- Sr4GeP4 (P42/nmc, tetragonal), substitutional Cu impurity at the Ge site: ML-hybrid DFT (HSE06) (remark: further charges may be stable) (1+/0) CTL above the VBM 0.29 eV
- intermetallic PdZn3 (Pm-3m, cubic), neutral Zn monovacancy, Zn-rich chemical potentials: ML-DFT (r2SCAN) formation enthalpy 0.48 eV
- intermetallic Rh3Pd4Zn (P4/mmm, tetragonal): ML-DFT (r2SCAN) predicted band gap 0.00 eV
- intermetallic Ag5InNb (P21/m, monoclinic): ML-DFT (r2SCAN) bulk resistivity at room temperature 25.4 μΩ cm
- single-layer ZrSe3/MoSi2(110): ML-r2SCAN+rVV10 with HSE06 band edges (remark: this method failed a lab check) n-type Schottky barrier 0.30 eV
- cesium lithium zinc oxide (CsLiZnO2) (I-4m2, tetragonal): ML-DFT (r2SCAN) optical permittivity ε_opt 3.55
- single-layer SnS2/Pt(111): ML-r2SCAN+rVV10 with HSE06 band edges (remark: this method failed a lab check) n-type Schottky barrier 0.33 eV
- Sc2TaN3 (P63/mmc), (0001) surface: ML-DFT (r2SCAN) surface formation energy 3.13 J/m2